formula; symmetry; system; method; remark; result
HfH2 (101)/cubic C (110) interface; -; -; ML-r²SCAN+rVV10; this method failed a lab check; work of separation 3.87 J/m²
tetragonal Al3CdCuPbS7; P4/mmm, No. 123; Cu self-interstitial, in the growth that favours it most; ML-r²SCAN with HSE06 band edges; further charges may be stable; formation energy with Fermi level in mid gap 0.78 eV